Surrogate-model predictions

At the ML-r2SCAN+rVV10 level, P63/mmc Ti2AlC(0001) on P4/nmm PrOBr(001) (remark: this method failed a lab check: work of separation) shows an interface separation energy of 1 J m⁻².
According to ML-r2SCAN+rVV10, a Fd-3m YRh2(100)/Fm-3m HfC(100) junction has an interface separation energy of 2.7 J m⁻².